{"compound": "monoclinic Zr3AsO8", "space_group": "C2/m", "system": "(311) surface plane, from the bulk band edges", "method": "ML-r²SCAN+U", "IP [eV]": 6.6}
{"compound": "hexagonal BeLa3BS7", "space_group": "P6_3", "system": "(10-10) surface plane, from the bulk band edges", "method": "ML-r2SCAN", "IP [eV]": 5.5}
{"compound": "Li5PCl2", "space_group": "Immm", "system": "(011) surface, from the bulk band edges", "method": "ML-HSE06", "IP [eV]": 4.0}
{"compound": "trigonal BeZn7TeSe7", "space_group": "P3m1", "system": "(10-10) surface plane, from the bulk band edges", "method": "ML-HSE06", "IP [eV]": 5.8}